# A fitted model's guesses for possibly hypothetical materials (not calculations)

We ran ML-r2SCAN meta-GGA on a single B ↔ Ge site swap in Ra₃Ge₂B₆O₁₆ (space group P1̄) (charge: 0) and found that its site-exchange energy for two neighboring atoms is 0.9 eV.

When the sodium indium chloride Na₅InCl₆ (space group C2/m) is calculated with ML-HSE06 hybrid DFT, the predicted band gap E_g is 4.3 eV.

We ran ML-GGA-PBEsol on the (112) facet of intermetallic BaAgAu₂Zn (space group I4̄m2) and found that its work function φ is 3.4 eV.

We ran ML-r2SCAN+rVV10 on the cesium niobium chloride CsNb₂Cl₁₁ (space group P1̄) and found that its bulk modulus B_0 is 13 GPa.

When the body-centered cubic Nb(100)/cubic MgTe₂(110) interface, fit 2 is calculated with ML-r2SCAN+rVV10 with HSE06 band edges (remark: this method failed a lab check), the n-type Schottky barrier height is 0.6 eV.

When Mg on Cu's site in BiCuW2O8 (space group P-1) (in the growth that favours it most) is calculated with ML-r2SCAN with HSE06 band edges (remark: further charges may be stable), the defect formation energy E^f for a mid-gap Fermi level is 1.0 eV.

When the (211) facet of intermetallic Ta₅Ru₃ (space group Im3̄m) is calculated with ML-r2SCAN meta-GGA, the work function φ is 4.0 eV.

When Ca3GaP3 (space group P63/m) is calculated with ML-r2SCAN meta-GGA, the isotopically pure average lattice thermal conductivity at 300 K (r2SCAN, BTE) is 4 W/(m K).

We ran ML-r2SCAN meta-GGA on ScAu2Al (space group P63/mmc) and found that its orientation-averaged linear expansion coefficient α(300 K) is 12 ×10⁻⁶ K⁻¹.

When EuHg2 (space group P63/mmc) is calculated with ML-r2SCAN meta-GGA, the modulus of rigidity is 20 GPa.

We ran ML-r2SCAN+U on TiV3Co3O12 (space group P63mc) and found that its formation enthalpy is -2.2 eV per atom.

We ran ML-GGA-PBEsol on the manganese aluminum carbide Mn₂AlC (space group R3̄m) and found that its modulus of rigidity is 97 GPa.